Approximate values from a learned model for known or invented materials (not first-principles results).

compound; space group; theory; result
triclinic Ba3Te4O11; P-1; ML-r2SCAN; RI 1.90
triclinic LaAs3O9; P1; ML-r2SCAN; RI 1.78
Ba8Ti15SiO40; P1; ML-r2SCAN; magnetic moment per atom 0.000 μ_B/atom
tetragonal HfNi2Bi; P4/mmm; ML-r2SCAN; product of resistivity and electron mean free path along the most favourable axis 10.7 ×10⁻¹⁶ Ω m²